Approximate values from a learned model for materials that may not exist (not simulated directly)

Compound & Space group & System & Theory & Remark & Result \\
\hline
amorphous As8S92 & - & - & ML-r²SCAN+D3 & a learned potential made the glass & E$_{form}$ 0.01 eV per atom \\
crystalline IrPt on amorphous Al2O3 & - & - & ML-DFT-r2SCAN & a learned potential made the glass & unrelaxed work of adhesion 1.21 J/m² \\
amorphous SiO2/HfO2 with an oxide layer of 75% Yb and 25% Dy & - & - & ML-DFT-r2SCAN & a learned potential made the glass; this method failed a lab check; the HfO2 is largely crystalline & shift in threshold voltage -0.300 V \\
copper metagermanate & I4$_{1}$/amd, No. 141 & (112) surface plane, from the bulk band edges & ML-r²SCAN+U & - & IP 7.37 eV \\
CeO$_{2}$(111) covered by Re(0001) & - & - & ML-r²SCAN+rVV10 with HSE06 band edges & - & Schottky barrier Φ$_{n}$ 0.75 eV \\
Sr$_{2}$HfPbSi$_{2}$O$_{10}$ & P$\bar{1}$, No. 2 & - & ML-DFT-HSE06 & - & static dielectric constant 15.7 \\
amorphous Hf68Al32 oxynitride with 48% N & - & - & ML-r²SCAN+rVV10 & a learned potential made the glass & modulus of elasticity 168 GPa \\
crystalline Mo3NbC4 on amorphous Al2O3 & - & - & ML-DFT-r2SCAN & a learned potential made the glass; this method failed a lab check & Φ$_{m}$,eff 4.18 eV \\